However they are worded, all statements below give machine-learned estimates of the named method's results, not calculations or measurements. Some random noise has been added.

This section concerns Au(111) on FeSi-structured CoSi(110) with S at a coverage of 0.45 ML trapped beneath the film (remark: not checked against measurements), whose relaxed film-substrate work of separation in ML-predicted DFT-r2SCAN is 0.6 J m-2.
For Ru(0001) on litharge-structured PbO(001) with Cl impurities at 5.3e14 cm⁻² between them (remark: this method failed a lab check: a work of adhesion's change between two substrates), the ML-predicted r2SCAN+rVV10 work of separation is 0.40 J m-2.
We consider the Sb(0001)-on-calcium hexaboride-structured YB6(111) interface carrying 1.4e15 H atoms per square centimetre (remark: not checked against measurements), for which the ML-predicted DFT-r2SCAN relaxed work of adhesion is 0.10 J m-2.
If you need the relaxed film-substrate work of separation for Cr(110) in contact with MnP-structured NiGe(210) across an interface containing N at 0.44 monolayer coverage (remark: not checked against measurements), ML-predicted DFT-r2SCAN gives 1.7 J m-2.
The relaxed work of adhesion obtained with ML-predicted r2SCAN+rVV10 for Al(111) in contact with CrB-structured VB(101) across an interface containing 4.4 Cl atoms per square nanometre (remark: this method has passed no lab check, and failed one on pairs that react) is 1.40 J m-2.
The entry for V(110) on bixbyite-structured Y2O3(110) with N at an areal density of 8.8 nm^-2 between them (remark: not checked against measurements) records the ML-predicted DFT-r2SCAN work of adhesion (energy per area to part the interface into relaxed surfaces, leaving the impurity where the energy is lower) as 1.3 J m-2.
Evaluating the film-substrate work of separation (including relaxation, with the impurity remaining on the surface where it is more stable) for Sb(0001) deposited over 4.1 P atoms per square nanometre on rock salt-structured KCl(001) (remark: not checked against measurements) with ML-predicted DFT-r2SCAN gives 0.06 J m-2.
We consider a layer of Bi(0001) on a substrate of ZrO2(101) (tetragonal zirconia type) with Si at an areal density of 10.3 nm^-2 sandwiched between them (remark: not checked against measurements), for which the ML-predicted DFT-r2SCAN interfacial work of separation is 0.5 J m-2.
Based on ML-predicted r2SCAN+rVV10, the relaxed film-substrate work of separation for TiAl(101)/Ti-ended Mn5Si3-structured Ti5Si3(0001) with an amount of B equivalent to 0.86 ML between film and substrate (remark: this method has passed no lab check, and failed one on pairs that react) is estimated at about 4.16 J m-2.
Using ML-predicted r2SCAN+rVV10, we find that the relaxed adhesion energy (work per area to split the interface, minimized over which surface keeps the impurity) for Al2O3(11-20) (corundum type) coated with Cu(111), with 1.2e15 atoms/cm² of O at the boundary (remark: this method failed a lab check: a work of adhesion's change between two substrates) is 1.1 J m-2.
Within the ML-predicted r2SCAN+rVV10 approximation, the work of separation (relaxed separated slabs minus the joined interface, per unit area, with the impurity on its preferred side) for TiAl(101) on CrB-structured TaB(111) with 11.1 atoms/nm² of B between them (remark: this method has passed no lab check, and failed one on pairs that react) takes the value 4.2 J m-2.
Entry for TaN(10-10) (tungsten carbide type) covered first with 8.3 S atoms per square nanometre and then with Ru(0001) (remark: not checked against measurements): ML-predicted DFT-r2SCAN relaxed adhesion energy (work per area to split the interface, minimized over which surface keeps the impurity) = 0.0 J m-2.
The ML-predicted r2SCAN+rVV10 number for the relaxed work of separation (cost per unit area of detaching the film, with the impurity on the more favourable face) of the interface between La(001) and A-type sesquioxide-structured La2O3(0001) containing 7.5 B atoms per square nanometre (remark: this method failed a lab check: a work of adhesion's change between two substrates) is 1.1 J m-2.
Q: What is the ML-predicted DFT-r2SCAN work of separation for a film of Rh(111) on rutile-structured IrO2(110) with N at 6.7 atoms per nm² at the interface (remark: not checked against measurements)? A: 1.2 J m-2.
In the case of an interface holding 2.8e14 Cl atoms per square centimetre between Zn(0001) and TiSi2(001) (C49 type) (remark: this method has passed no lab check, and failed one on pairs that react), the interfacial work of separation from ML-predicted r2SCAN+rVV10 is about 1.1 J m-2.
